Rough figures, taken from calculations and perturbed at random

Within approximate HSE06, the O vacancy beside Sr in place of one Hf atom in baddeleyite-type HfO2 (remark: the host may rearrange around Sr_Hf–v_O(+2); a lower state of Sr_Hf–v_O(+2) may be missing) is found to have a ε(+2/0) above the valence band maximum of 0.68 eV. The nearest-neighbour pair of Sn substituting for Si and substitutional Sb on the Si site in diamond cubic Si was studied in approximate HSE06, where its neutral binding energy equals 0.43 eV. Within approximate HSE06, the Li_Ga-V_N complex in alpha-GaN is found to have a +1/-1 level relative to the VBM of 1.09 eV.